ML-r2SCAN with HSE06 band edges predicts that the V2B3/GaAs (001) contact (remark: this method failed a lab check) has an electron injection barrier of 0.62 eV.
ML-r2SCAN with HSE06 band edges predicts that the LaRh3/BP (001) contact (remark: this method failed a lab check) has an electron injection barrier of 1.23 eV.
ML-r2SCAN with HSE06 band edges predicts that the Ti3SiC2/ZnS (001) contact (remark: this method failed a lab check) has an electron injection barrier of 0.82 eV.
ML-r2SCAN with HSE06 band edges predicts that the NbS/Si (001) contact (remark: this method failed a lab check) has an electron injection barrier of 0.25 eV.
ML-r2SCAN with HSE06 band edges predicts that the ZrZn2/N-terminated diamond (001) contact (remark: this method failed a lab check) has an electron injection barrier of 3.42 eV.
ML-r2SCAN with HSE06 band edges predicts that the ScRh/GaP (001) contact (remark: this method failed a lab check) has an electron injection barrier of 0.90 eV.
ML-r2SCAN with HSE06 band edges predicts that the Co2P/CdZnTe2 (110) contact (remark: this method failed a lab check) has an electron injection barrier of 0.59 eV.
ML-r2SCAN with HSE06 band edges gives the ZrNi2Si2/Si (110) contact, with interfacial Li (remark: this method failed a lab check) an electron injection barrier of 0.40 eV.